Formula; Space group; Functional; Remark; Result
NbB2 on InGaAs2(110); -; ML-DFT-r2SCAN; -; interface energy 1.32 J/m²
B₆P (101̄1)/LuNiSb (110); -; ML-r²SCAN+rVV10; this method failed a lab check; work of separation 2.61 J/m²
Ag2 B1 Nd1; No. 225; ML-DFT-r2SCAN; -; shear modulus 25.8 GPa
C6H16Cl2P2Sn; P-1; ML-HSEsol; -; estimated band gap 4.44 eV